Ti0.9Ta0.1O2.05 deposited on 4H-SiC by ML-r2SCAN with hybrid band edges (remark: a learned potential made the glass; this method failed a lab check) -> electron barrier -0.34 eV
Zr5Ge3 in P6_3/mcm by ML-r2SCAN meta-GGA -> mean linear thermal expansion at 300 K 7.8 ppm/K